Surrogate-model predictions

[surrogate HSE06] InGaZnO4 (space group P2/m), Sc on Zn's site next to interstitial O, an ordered alloy: pair binding energy (Fermi level in the middle of the gap, positive means attraction) = 0.23 eV
[ML-HSE06] wurtzite ZnO (space group P63mc), C on O's site next to Cu on Zn's site: pair binding energy ((C_O-Cu_Zn)′ formed from C_O′ + Cu_Zn^×, positive means attraction) = 0.69 eV
[ML-estimated HSE06] GaN, B incorporated on the Ga sublattice complexed with Na incorporated on the Ga sublattice: pair binding energy ((B_Ga-Na_Ga)′′ formed from B_Ga^× + Na_Ga′′, positive means attraction) = 0.4 eV
[ML-predicted HSE06] zinc-blende Si0.5Ge0.5, Sn incorporated on the Ge sublattice complexed with interstitial Fe, alloy with ordered site occupancy: pair binding energy (neutral defects, positive means attraction) = 0.07 eV
[ML-HSE06] 3C-SiC (space group F-43m), Ge on C's site next to a vacancy of C: pair binding energy ((Ge_C-v_C)^•• formed from Ge_C^× + v_C^••, positive means attraction) = 0.9 eV
[surrogate HSE06] theta-Al2O3, Mg incorporated on the Al sublattice complexed with Te incorporated on the O sublattice: pair binding energy (neutral defects, positive means attraction) = 2.29 eV
[ML-HSE06] AlN, As incorporated on the N sublattice complexed with Sn incorporated on the Al sublattice: pair binding energy ((As_N-Sn_Al)^•••• formed from As_N^••• + Sn_Al^•, positive means attraction) = -1.23 eV
[ML-predicted HSE06] c-In2O3, Si incorporated on the In sublattice complexed with Y incorporated on the In sublattice: pair binding energy ((Si_In-Y_In)^• formed from Si_In^• + Y_In^×, positive means attraction) = 0.19 eV
[ML-HSE06] monoclinic HfO2 (space group P2_1/c, #14), interstitial Co complexed with the O self-interstitial: pair binding energy ((Co_i-O_i)^•• formed from Co_i^•• + O_i^×, positive means attraction) = 0.24 eV
[surrogate HSE06] Ge, substitutional Ru impurity complexed with interstitial O: pair binding energy ((Ru_Ge-O_i)^•• formed from Ru_Ge^•• + O_i^×, positive means attraction) = 0.26 eV
[ML-predicted HSE06] rhombohedral perovskite AlLaO3, Ca incorporated on the Al sublattice complexed with F incorporated on the O sublattice: pair binding energy ((Ca_Al-F_O)^• formed from Ca_Al^× + F_O^•, positive means attraction) = 0.44 eV
[ML-estimated HSE06] monoclinic ZrO2 (space group P21/c), La on Zr's site next to Te on O's site: pair binding energy (Fermi level in the middle of the gap, positive means attraction) = 0.53 eV
[ML-predicted HSE06] diamond cubic Si (space group Fd-3m), Ag on Si's site next to Co on Si's site: pair binding energy ((Ag_Si-Co_Si)′ formed from Ag_Si′ + Co_Si^×, positive means attraction) = 1.41 eV
[ML-estimated HSE06] hexagonal La2O3, C incorporated on the La sublattice complexed with the O self-interstitial: pair binding energy ((C_La-O_i)^••• formed from C_La^• + O_i^••, positive means attraction) = 0.28 eV
[ML-HSE06] β-Ga2O3, Cd incorporated on the Ga sublattice complexed with Y incorporated on the Ga sublattice: pair binding energy ((Cd_Ga-Y_Ga)^• formed from Cd_Ga^• + Y_Ga^×, positive means attraction) = 0.08 eV
[ML-predicted HSE06] ordered Hf0.5Zr0.5O2 (space group Pc, #7), missing Zr atom complexed with the O self-interstitial, alloy with ordered site occupancy: pair binding energy ((v_Zr-O_i)′′ formed from v_Zr′′ + O_i^×, positive means attraction) = 1.98 eV